Task: estimate the ML-r2SCAN result for Ca2SF2 in P-3m1.
Answer: maximum phonon gap width Δω_max 0 cm-1

Task: estimate the ML-r2SCAN+rVV10 result for N in P6₃/mmc, hexagonal.
Answer: maximum phonon gap width Δω_max 1715 cm-1

Q: What does ML-r2SCAN+rVV10 give for TlSn₂Br₅ in I4/mcm, tetragonal?
A: The maximum phonon gap width Δω_max is 14 cm-1.

Q: What does ML-r2SCAN give for SrCa(CO₃)₂ in P2₁/m, monoclinic?
A: The maximum phonon gap width Δω_max is 304 cm-1.

Q: What does ML-r2SCAN give for ZrGe₇O₁₆ in C2, monoclinic?
A: The maximum phonon gap width Δω_max is 167 cm-1.

Task: estimate the ML-r2SCAN result for NaSr₂TeIO₉ in Cc, monoclinic.
Answer: maximum phonon gap width Δω_max 67 cm-1

Q: What does ML-r2SCAN+U give for Sr₆Mn₂ZnNiO₁₂ in R-3c, rhombohedral?
A: The maximum phonon gap width Δω_max is 11 cm-1.

Task: estimate the ML-r2SCAN result for Mg₂InSbO₆ in R3, rhombohedral.
Answer: maximum phonon gap width Δω_max 38 cm-1

Q: What does ML-r2SCAN give for SrZnAs in P-6m2, hexagonal?
A: The maximum phonon gap width Δω_max is 6 cm-1.

Task: estimate the ML-r2SCAN+rVV10 result for AsSnSbSe in R3m, rhombohedral.
Answer: maximum phonon gap width Δω_max 18 cm-1

Q: What does ML-r2SCAN+rVV10 give for SrSnTeSe in Pmm2, orthorhombic?
A: The maximum phonon gap width Δω_max is 1 cm-1.

Q: What does ML-r2SCAN+U give for LaTa3Bi2O12 in Cc?
A: The maximum phonon gap width Δω_max is 26 cm-1.

Task: estimate the ML-r2SCAN result for L21 Ru₂CrGe.
Answer: maximum phonon gap width Δω_max 0 cm-1

Q: What does ML-r2SCAN give for Dy₇AlCu₁₄F₄₃ in C2/m, monoclinic?
A: The maximum phonon gap width Δω_max is 30 cm-1.

Q: What does ML-r2SCAN give for Ag₂₀GeTe₃Se₉ in P-6, hexagonal?
A: The maximum phonon gap width Δω_max is 30 cm-1.

Task: estimate the ML-r2SCAN result for MgPt₃(SeO₄)₆ in R3, rhombohedral.
Answer: maximum phonon gap width Δω_max 192 cm-1

Q: What does ML-r2SCAN+U give for KLu(HPO₃)₂ in P6₃mc, hexagonal?
A: The maximum phonon gap width Δω_max is 1314 cm-1.

Q: What does ML-r2SCAN give for Ni₄OF₆ in P4₂/nmc, tetragonal?
A: The maximum phonon gap width Δω_max is 13 cm-1.

Task: estimate the ML-r2SCAN result for Pd₃Sn₂Si₃P₆ in P1, triclinic.
Answer: maximum phonon gap width Δω_max 34 cm-1

Q: What does ML-r2SCAN give for Nb₃Al₁₈Ga₃Ni₁₆ in I4/mmm, tetragonal?
A: The maximum phonon gap width Δω_max is 15 cm-1.

Q: What does ML-r2SCAN give for NbS(PS4) in Pna21?
A: The maximum phonon gap width Δω_max is 84 cm-1.

Q: What does ML-r2SCAN give for CaRaGe₂O₆ in C2/c, monoclinic?
A: The maximum phonon gap width Δω_max is 114 cm-1.

Task: estimate the ML-r2SCAN+rVV10 result for LaBi3S4I4 in Pnma.
Answer: maximum phonon gap width Δω_max 24 cm-1

Task: estimate the ML-r2SCAN+rVV10 result for Hf₂PdSe₂O₈ in P2₁/m, monoclinic.
Answer: maximum phonon gap width Δω_max 64 cm-1